A fitted model's guesses for materials that may not exist.

Calculations on LaMg₃Bi₃ (space group P6₃/m) with ML-r²SCAN+rVV10 yield a hole effective mass of 0.34 m_0.
With ML-r²SCAN+rVV10, we obtain for Sr3As2 (space group P-3m1) a hole effective mass of 0.48 m_0.
With ML-r²SCAN+U, we obtain for Ba₂NiTeO₆ (space group Fm3̄m) a hole effective mass of 2.25 m_0.
With ML-r²SCAN, we obtain for RbBa₂BiF₈ (space group I4/mmm) a hole effective mass of 6.7 m_0.
With ML-r²SCAN+rVV10, we obtain for Li2In5As3Te4 (space group Cmc21) a hole effective mass of 0.61 m_0.
Calculations on Cs₂NiGeO₄ (space group Pca2₁) with ML-r²SCAN+U yield a hole effective mass of 17.3 m_0.
Calculations on TlAg₄₇S₂₄ (space group P2/m) with ML-r²SCAN yield a hole effective mass of 1.25 m_0.
Calculations on AlInFeF₅ (space group P2₁2₁2₁) with ML-r²SCAN+U yield a hole effective mass of 10.4 m_0.
Calculations on Li₂BaF₄ (space group Pbam) with ML-r²SCAN yield a hole effective mass of 5.3 m_0.
Calculations on CsNa₂TlI₄ (space group P2/m) with ML-r²SCAN+rVV10 yield a hole effective mass of 1.51 m_0.
With ML-r²SCAN+rVV10, we obtain for Pb₂SI₂ (space group Cmcm) a hole effective mass of 0.78 m_0.
Calculations on CsAsCl₆ (space group Pna2₁) with ML-r²SCAN+rVV10 yield a hole effective mass of 5.7 m_0.
With ML-r²SCAN, we obtain for Li₄Pb₂Ge₃O₁₂ (space group R3̄c) a hole effective mass of 3.4 m_0.
With ML-r²SCAN, we obtain for GeBiSbO₆ (space group P3̄1c) a hole effective mass of 0.64 m_0.
Calculations on C₁₈H₁₆Ta₂O₆ (space group P1̄) with ML-r²SCAN+rVV10 yield a hole effective mass of 8.8 m_0.
Calculations on NaTaTe2 (space group P63/mmc) with ML-r²SCAN yield a hole effective mass of 0.78 m_0.